Machine-learning estimates, not calculations

Imm2 Cu2SnTe3(121) on P63/mmc Re(0001)
functional: surrogate r²SCAN+rVV10
ideal work of separation: 2.24 J m-2

LuMg(110) [Pm$\bar{3}$m]/Ta$_{2}$C(10$\bar{1}$0) [P$\bar{3}$m1]
functional: surrogate r²SCAN+rVV10
ideal work of separation: 4.25 J m-2

hexagonal NbSe2 (0001)/tetragonal K2PtCl4 (001)
functional: surrogate r²SCAN+rVV10
remark: this method failed a lab check: work of separation
ideal work of separation: 0.19 J m-2

Fm-3m TaN(100) on Cmcm ZrSi2(021)
functional: surrogate r²SCAN+rVV10
ideal work of separation: 2.13 J m-2

V$_{3}$S(110) [I$\bar{4}$2m]/Ti$_{3}$AlN(100) [Pm$\bar{3}$m]
functional: surrogate r²SCAN+rVV10
ideal work of separation: 3 J m-2

Fm-3m ScB12(111) on Pmmn Ag3Sn(100)
functional: surrogate r²SCAN+rVV10
ideal work of separation: 2.13 J m-2

ThN(111) [Fm$\bar{3}$m]/ScPt(111) [Pm$\bar{3}$m]
functional: surrogate r²SCAN+rVV10
ideal work of separation: 2.93 J m-2

SiTe$_{2}$(0001) [P$\bar{3}$m1]/MgAu(100) [Pm$\bar{3}$m]
functional: surrogate r²SCAN+rVV10
ideal work of separation: 1.6 J m-2

Zr(10$\bar{1}$0) [P6$_{3}$/mmc]/Sb$_{2}$TeSe$_{2}$(0001) [R3m]
functional: surrogate r²SCAN+rVV10
remark: this method failed a lab check: work of separation
ideal work of separation: 2.7 J m-2

P4/mmm PdHg(110) on Pm-3m K3OI(110)
functional: surrogate r²SCAN+rVV10
remark: this method failed a lab check: work of separation
ideal work of separation: 0.38 J m-2

YSi$_{2}$(101) [I4$_{1}$/amd]/Cu$_{2}$HgGeS$_{4}$(110) [I$\bar{4}$2m]
functional: surrogate r²SCAN+rVV10
remark: this method failed a lab check: work of separation
ideal work of separation: 1.88 J m-2

Fm-3m K2SnCl6(110) on Cmc21 BaZnF4(010)
functional: surrogate r²SCAN+rVV10
ideal work of separation: 0.21 J m-2

Y$_{2}$C$_{3}$(100) [I$\bar{4}$3d]/MnPt(001) [P4/mmm]
functional: surrogate r²SCAN+rVV10
ideal work of separation: 2.67 J m-2

Pm-3m MgPd(100) on P63/mmc LiO(10-12)
functional: surrogate r²SCAN+rVV10
remark: this method failed a lab check: work of separation
ideal work of separation: 6.21 J m-2

Ru$_{5}$Si$_{3}$(110) [Pbam]/CoGa(110) [Pm$\bar{3}$m]
functional: surrogate r²SCAN+rVV10
ideal work of separation: 4.02 J m-2

P-3m1 Ta2C(10-10) on P213 CoSi(100)
functional: surrogate r²SCAN+rVV10
ideal work of separation: 4.91 J m-2

NiSb(0001) [P6$_{3}$/mmc]/PtTe(0001) [R$\bar{3}$m]
functional: surrogate r²SCAN+rVV10
ideal work of separation: 2.18 J m-2

CaTi$_{2}$O$_{4}$(001) [Cmcm]/Nb$_{2}$AlC(0001) [P6$_{3}$/mmc]
functional: surrogate r²SCAN+rVV10
ideal work of separation: 2.63 J m-2

TiN(001)–Si-ended CoSi(111) interface
functional: surrogate r²SCAN+rVV10
remark: this method has passed no lab check, and failed one on pairs that react
ideal work of separation: 1.88 J m-2

Fe$_{3}$O$_{4}$(110) [Fd$\bar{3}$m]/Mg$_{2}$GeO$_{4}$(110) [Fd$\bar{3}$m]
functional: surrogate r²SCAN+rVV10
remark: this method failed a lab check: work of separation
ideal work of separation: 2.77 J m-2

Au(100) [Fm$\bar{3}$m]/CaTe(100) [Fm$\bar{3}$m]
functional: surrogate r²SCAN+rVV10
remark: this method failed a lab check: work of separation
ideal work of separation: 1.05 J m-2

P63/mmc Ti3Al(0001) on P4/nmm LaOF(100)
functional: surrogate r²SCAN+rVV10
remark: this method failed a lab check: work of separation
ideal work of separation: 1.38 J m-2

V(110)–B-ended VB$_{2}$(0001) interface
functional: surrogate r²SCAN+rVV10
remark: this method has passed no lab check, and failed one on pairs that react
ideal work of separation: 6.68 J m-2

I41/amd Sn(110) on Fm-3m ThN(111)
functional: surrogate r²SCAN+rVV10
ideal work of separation: 2.42 J m-2

Nb$_{2}$B$_{3}$(010) [Cmcm]/Ba$_{3}$SnO(110) [Pm$\bar{3}$m]
functional: surrogate r²SCAN+rVV10
ideal work of separation: 1.31 J m-2

NiSi$_{2}$(111) [Fm$\bar{3}$m]/TmAu(110) [Pm$\bar{3}$m]
functional: surrogate r²SCAN+rVV10
ideal work of separation: 2.61 J m-2

HoTl(110) [Pm$\bar{3}$m]/Ge(100) [Fd$\bar{3}$m]
functional: surrogate r²SCAN+rVV10
remark: this method failed a lab check: work of separation
ideal work of separation: 1.94 J m-2

IrGe(011) [Pnma]/SrGa$_{4}$(103) [I4/mmm]
functional: surrogate r²SCAN+rVV10
ideal work of separation: 2.03 J m-2

Mo(110)–graphite-structured C(0001) interface
functional: surrogate r²SCAN+rVV10
remark: this method failed its lab check
ideal work of separation: 0.91 J m-2

TiIr$_{3}$(100) [Pm$\bar{3}$m]/ZrPtGe(001) [Pnma]
functional: surrogate r²SCAN+rVV10
ideal work of separation: 4.73 J m-2

CoAl(110)–NaCl(110) interface
functional: surrogate r²SCAN+rVV10
remark: this method failed a lab check: a work of adhesion's change between two substrates
ideal work of separation: 0.47 J m-2

TbZn(100) [Pm$\bar{3}$m]/Hf$_{2}$N$_{2}$S(01$\bar{1}$1) [P$\bar{3}$m1]
functional: surrogate r²SCAN+rVV10
remark: this method failed a lab check: work of separation
ideal work of separation: 2.27 J m-2